Approximate values: calculated results with some random noise added.

For the transition level above valence band (0/-1) of a substitutional aluminum dopant adjacent to carbon at an interstitial site (Al(Si)–C(i)) in c-silicon (remark: Al_Si–C_i can rearrange into a lower defect), approximate DFT (r2SCAN) yields about 0.26 eV.
For reference, the approximate PBE0 transition level above valence band (+3/+2) for silicon substituting for yttrium adjacent to zirconium substituting for yttrium (Si(Y)–Zr(Y)) in bixbyite yttria is about 1.12 eV.
In approximate DFT (r2SCAN), the transition level above valence band (+5/+3) associated with carbon substituting for oxygen adjacent to nitrogen substituting for oxygen (C(O)–N(O)) in o-hafnia (#29) (remark: C_O–N_O(+5) may not be converged) is about 1.84 eV.
We report the approximate PBE0 transition level above valence band (+1/0) for magnesium substituting for hafnium (Mg(Hf)) in o-hafnia (#29) (remark: the host may rearrange around Mg_Hf(+1); the host may rearrange around Mg_Hf(0)) as about 1.30 eV.
Method: approximate PBE0; property: transition level above valence band (0/-1); structure: B vacancy in BN (F-43m); value: about 2.78 eV.
The transition level above valence band (+1/0) that approximate DFT (r2SCAN) assigns to a substitutional magnesium dopant adjacent to a monovacancy (Mg(C)–V(C)) in carbon (C) (#227) is -0.28 eV.
The approximate hybrid DFT (HSE06) number for the transition level above valence band (-1/-2) of germanium substituting for aluminum adjacent to zirconium substituting for aluminum (Ge(Al)–Zr(Al)) in w-aluminum nitride (remark: the host may rearrange around Ge_Al–Zr_Al(-2)) is 4.83 eV.
In the approximate hybrid DFT (HSE06) description of hafnium substituting for lanthanum adjacent to a missing lanthanum atom (Hf(La)–V(La)) in A-type lanthana, the transition level above valence band (+1/0) is about 0.9 eV.
Within the approximate PBE0 approximation, the transition level above valence band (-1/-2) for titanium substituting for aluminum adjacent to hydrogen at an interstitial site (Ti(Al)–H(i)) in corundum (aluminum oxide) takes the value about 7.61 eV.
The approximate hybrid DFT (HSE06) functional places the transition level above valence band (+1/0) for P on Si's site next to Sb on Si's site in zinc-blende SiGe (F-43m, an ordered alloy) (remark: at or just beyond a band edge in HSE06) at 1.25 eV.
Modelling carbon substituting for oxygen adjacent to tin substituting for silicon (C(O)–Sn(Si)) in quartz (silicon dioxide) (#154) with approximate DFT (r2SCAN), one finds that the transition level above valence band (0/-1) is 3.64 eV.
For aluminum substituting for hafnium adjacent to aluminum substituting for hafnium (Al(Hf)–Al(Hf)) in o-hafnia (#29) (remark: the host may rearrange around Al_Hf–Al_Hf(0)), approximate PBE0 gives the transition level above valence band (0/-2) as about 2.45 eV.
If approximate hybrid DFT (HSE06) is used for a substitutional tin dopant adjacent to nitrogen at an interstitial site (Sn(Si)–N(i)) in silicon-I, the resulting transition level above valence band (+1/0) is 0.89 eV.
System: carbon substituting for oxygen adjacent to chlorine substituting for oxygen (C(O)–Cl(O)) in alpha-aluminum oxide (remark: the host may rearrange around C_O–Cl_O(+3)); functional: approximate DFT (r2SCAN); transition level above valence band (+3/+1): about 1.6 eV.
Property: transition level above valence band (+2/0); system: a missing tellurium atom adjacent to a missing tellurium atom (V(Te)–V(Te)) in sphalerite zinc telluride (remark: v_Te–v_Te can rearrange into a lower defect); approximate DFT (r2SCAN) value: about 0.90 eV.
